These calculated values have been blurred a little, so none is exact.

The value we adopt for the approximate DFT-HSE06 energy at the As site in bulk AlAs relative to the main interface site of Se_As at the AlAs/GaAs(001) interface (1.56×10¹⁴ per cm²) is -0.08 eV.
The approximate DFT-HSE06 value of the energy at the Ge site in bulk Si0.75Ge0.25 relative to the main interface site for As incorporated on Ge or Si sites at the boundary between the Si0.75Ge0.25 layer and the underlying Si(001) (1.69×10¹⁴ per cm²) (remark: the alloy is an ordered stand-in) is 0.02 eV.
The approximate DFT-r2SCAN prediction for the energy difference ΔE (Ga site in the 2nd GaAs atomic plane minus main interfacial site) of Al- or Ga-site Sn at the Al0.5Ga0.5As-on-GaAs(001) interface (1.56×10¹⁴ per cm²) is about 0.0 eV.
Q: What is the approximate DFT-r2SCAN energy at the Si site in bulk Si0.5Ge0.5 relative to the main interface site for Bi incorporated on Ge or Si sites at the boundary between the Si0.5Ge0.5 layer and the underlying Si(111) (1.95×10¹⁴ per cm²) (remark: the alloy is an ordered stand-in)? A: 0.16 eV.
For interfacial Cu_i in Si0.5Ge0.5/Ge(001) (1.55×10¹⁴ per cm²) (remark: another sort of site lies lower; the alloy is an ordered stand-in), we find the approximate DFT-HSE06 E(Ge site, 2nd atomic layer of Ge) − E(main interface site) to be about 0.29 eV.
The approximate DFT-HSE06 number for the energy at the Ga site in bulk In0.25Ga0.75N relative to the main interface site of Ga- or In-site Be at the In0.25Ga0.75N-on-GaN(0001) interface (2.85×10¹⁴ per cm²) is about -0.2 eV.
The short answer is that the approximate DFT-r2SCAN relative energy E_rel at the indium site in the 1st atomic plane of In0.5Al0.5P (main interface site taken as zero) for Ge in place of Al, Ga or In at the interface of In0.5Al0.5P on In0.5Ga0.5P(001) (1.55×10¹⁴ per cm²) is about 0.00 eV.
The approximate DFT-HSE06 energy of the interstitial configuration in the interior of the GaN layer, measured from the primary interface site for F_i at the AlN/GaN(0001) heterointerface (2.85×10¹⁴ per cm²) is about 0.52 eV.
The predicted energy difference ΔE (In site in the 2nd In0.5Ga0.5P atomic plane minus main interfacial site) for substitutional Si on the Al, Ga or In site at the In0.5Al0.5P/In0.5Ga0.5P(001) heterointerface (1.55×10¹⁴ per cm²), using approximate DFT-HSE06, is -0.09 eV.
For the energy at the Ga site in bulk GaSb relative to the main interface site of Be_Ga at the InAs/GaSb(001) interface (1.33×10¹⁴ per cm²), approximate DFT-r2SCAN yields about 0.03 eV.
For a system consisting of Cu_i at the InAs/GaSb(001) heterointerface (1.33×10¹⁴ per cm²), the approximate DFT-HSE06 energy of the interstitial configuration in the interior of the InAs layer, measured from the primary interface site is about -0.01 eV.
